Surrogate-model predictions for possibly hypothetical materials (not first-principles results):

Calculations on ordered Lu2Hf0.5Ti1.5O7 (Cm) with ML-r²SCAN+U yield a hole eff. mass of 2.6 m_0.
With ML-r²SCAN+rVV10, we obtain for ZnAgGe6IrCl13 (C2) a hole eff. mass of 4 m_0.
With ML-r²SCAN, we obtain for YSi2N3 (Cmcm) a hole eff. mass of 0.7 m_0.
Calculations on C16H16P2O4 (P4/mcc) with ML-r²SCAN+rVV10 yield a hole eff. mass of 5 m_0.
Calculations on Rb2CeBi2As2O9 (C2/m) with ML-r²SCAN+rVV10 yield a hole eff. mass of 2.2 m_0.
With ML-r²SCAN+rVV10, we obtain for Cu2As3PS12 (Fmm2) a hole eff. mass of 2.6 m_0.
Calculations on Tl3CsBr8 (C2/m) with ML-r²SCAN+rVV10 yield a hole eff. mass of 4 m_0.
With ML-r²SCAN, we obtain for HfCe2Ca3N6 (C2/m) a hole eff. mass of 1.3 m_0.
With ML-r²SCAN+U, we obtain for VZnO3 (Pnma) a hole eff. mass of 3.2 m_0.
Calculations on ZnSrB2O5 (P-1) with ML-r²SCAN yield a hole eff. mass of 5 m_0.
Calculations on C6H18Cl4MnN2 (P21/c) with ML-r²SCAN+rVV10 yield a hole eff. mass of 19 m_0.
Calculations on Ta6CaSr8O24 (P-3m1) with ML-r²SCAN+U yield a hole eff. mass of 3.1 m_0.
With ML-r²SCAN, we obtain for CdK2RbH5 (I4/mcm) a hole eff. mass of 1.4 m_0.
With ML-r²SCAN+rVV10, we obtain for (C6H4O2)(C6As2F4) (P-1) a hole eff. mass of 4 m_0.
Calculations on InBi3TeSe3F4 (P21) with ML-r²SCAN+rVV10 yield a hole eff. mass of 1.0 m_0.
With ML-r²SCAN, we obtain for bismuth sulfochloride (BiSCl) (F-43m) a hole eff. mass of 2.0 m_0.